Output of a DFT surrogate for real and hypothetical materials:

compound & symmetry & method & result \\
\hline
Ba5Pt2Au5 & C2/m & ML-r²SCAN & unscreened plasma frequency 2.68 eV \\
Y2Pd4GeSb3 & P-4 & ML-r²SCAN & unscreened plasma frequency 3.78 eV \\
Ti5Ru4Rh & P4/mmm & ML-r²SCAN & unscreened plasma frequency 3.87 eV \\
BaSr2Ca6 & P42/mnm & ML-r²SCAN & unscreened plasma frequency 2.20 eV \\
Y3Ag3As4Se & Aem2 & ML-r²SCAN & plasma energy ħω_p (r2SCAN) 3.25 eV \\
LiZr12SiHg2Au4 & P1 & ML-r²SCAN & unscreened plasma frequency 1.99 eV \\
Nb2Pd9Te & P4/mmm & ML-r²SCAN & unscreened plasma frequency 2.65 eV \\
HfZr9Ti2C12 & P4/mmm & ML-r²SCAN & unscreened plasma frequency 3.20 eV \\
AgZn4 & P21/m & ML-r²SCAN & unscreened plasma frequency 8.09 eV \\
Ba3Sn5BiPt8 & P1 & ML-r²SCAN & unscreened plasma frequency 3.03 eV \\
Nb2SnC & C2/m & ML-r²SCAN & unscreened plasma frequency 4.98 eV \\
Mn6PdCu & I4/mmm & ML-r²SCAN & unscreened plasma frequency 3.40 eV \\
Sc3NiPd2 & P4/mmm & ML-r²SCAN & unscreened plasma frequency 6.06 eV \\
ScSb & Pmmn & ML-r²SCAN & plasma energy ħω_p (r2SCAN) 2.56 eV \\
SrCu2Pt3 & P6/mmm & ML-r²SCAN & unscreened plasma frequency 4.60 eV \\
ZrIr7 & Fm-3m & ML-r²SCAN & unscreened plasma frequency 7.45 eV \\
Y2RuSn & P4/mmm & ML-r²SCAN & unscreened plasma frequency 4.49 eV \\
MgCoSi2 & Cmcm & ML-r²SCAN & unscreened plasma frequency 4.67 eV \\
Sr3Al2Ge2 & Immm & ML-r²SCAN & unscreened plasma frequency 2.34 eV \\
ordered TiGa0.8In0.2 & P4/mmm & ML-r²SCAN & unscreened plasma frequency 4.08 eV \\
ordered Ba1.5Sr1.5ZnAg4 & P-3 & ML-r²SCAN & unscreened plasma frequency 2.68 eV \\
CaPd2GaGe & P4/nmm & ML-r²SCAN & unscreened plasma frequency 5.18 eV \\
Ca2RhGa6 & C2/m & ML-r²SCAN & unscreened plasma frequency 3.97 eV \\
Ti7W2C6Sb2 & C2/m & ML-r²SCAN & unscreened plasma frequency 3.07 eV \\